Machine-learning estimates, not calculations

* I4/mcm Zr2Si(001) on R-3c Zr3O(0001): ML-estimated r²SCAN+rVV10 work of separation W_sep 3.6 J m-2
* Pd2Si(0001) [P-62m]/NiTe2(0001) [P-3m1] junction: ML-estimated r²SCAN+rVV10 work of separation W_sep 1.5 J m-2
* Ti2C(111) [Fd-3m]/Cu2HgSiTe4(103) [I-42m] junction: ML-estimated r²SCAN+rVV10 (remark: this method failed a lab check: work of separation) work of separation W_sep 3.2 J m-2
* BaPd(010) [Cmcm]/CdSe(10-10) [P6_3mc] junction: ML-estimated r²SCAN+rVV10 (remark: this method failed a lab check: work of separation) work of separation W_sep 1.4 J m-2
* Pm-3m SmRh(110) on Fd-3m LuRh2(110): ML-estimated r²SCAN+rVV10 work of separation W_sep 3.3 J m-2
* Au(001)/CaWO4(112) interface: ML-estimated r²SCAN+rVV10 (remark: this method failed a lab check: a work of adhesion's change between two substrates) work of separation W_sep 0.6 J m-2
* MgPd(110) [Pm-3m]/Ru2Si(010) [Pnma] junction: ML-estimated r²SCAN+rVV10 work of separation W_sep 3.4 J m-2
* NiSb(10-11) [P6_3/mmc]/ZrTe3(001) [P2_1/m] junction: ML-estimated r²SCAN+rVV10 work of separation W_sep 1.4 J m-2
* Fm-3m CdO(100) on F-43m AlP(100): ML-estimated r²SCAN+rVV10 work of separation W_sep 1.8 J m-2
* R-3 CaSnO3(01-12) on R-3m B6As(01-12): ML-estimated r²SCAN+rVV10 work of separation W_sep 3 J m-2
* R-3m As(0001) on P63/mmc Ti2GaC(0001): ML-estimated r²SCAN+rVV10 work of separation W_sep 2.8 J m-2
* P-3m1 Ni2In3(0001) on P-3m1 La2O3(0001): ML-estimated r²SCAN+rVV10 (remark: this method failed a lab check: work of separation) work of separation W_sep 0.7 J m-2